# Values estimated by a neural network for possibly hypothetical materials (not calculations)

- Ca3Al2N4 (space group Cmce, orthorhombic): ML-DD-r2SCANH estimated band gap Eg 4.31 eV
- Sn2As2O7 (space group P21/c, monoclinic): ML-hybrid DFT (HSE06) estimated band gap Eg 3.84 eV
- TiSn2Se6 (space group C2/m, monoclinic): ML-G0W0 with spin-orbit coupling estimated band gap Eg 0.77 eV
- Cs2ZnSe2 (space group Ibam): ML-GW (G0W0 from r2SCAN) estimated band gap Eg 4.06 eV